These calculated values have been blurred a little, so none is exact.

System: SnS2 on WTeS (remark: this method failed a lab check: barrier for holes); functional: approximate r2SCAN+rVV10 with HSE06 band edges; valence band offset (WTeS relative to SnS2): 1.7 eV.
Approximate r2SCAN+rVV10 with HSE06 band edges predicts the valence band offset (HfSSe relative to PtSTe) for a PtSTe/HfSSe van der Waals heterostructure (remark: this method failed a lab check: barrier for holes) to be -1.2 eV.
For the valence band offset (MoS2 relative to PtS2) for a PtS2/MoS2 van der Waals heterostructure (remark: this method failed a lab check: barrier for holes), the approximate r2SCAN+rVV10 with HSE06 band edges value is 0.56 eV.
For a ZrSe2/PtSeTe van der Waals heterostructure (remark: unreliable, as it has next to no gap; this method failed a lab check: barrier for holes), approximate r2SCAN+rVV10 with HSE06 band edges gives the valence band offset (PtSeTe relative to ZrSe2) as about 1.04 eV.
The predicted valence band offset (Bi2Te3 relative to PbBi2Te4) for a PbBi2Te4/Bi2Te3 van der Waals heterostructure (remark: this method failed a lab check: barrier for holes), using approximate r2SCAN+rVV10 with HSE06 band edges, is 0.2 eV.
The approximate r2SCAN+rVV10 with HSE06 band edges functional places the valence band offset (MoSeTe relative to SnO) for a SnO/MoSeTe van der Waals heterostructure (remark: this method failed a lab check: barrier for holes) at 0.4 eV.
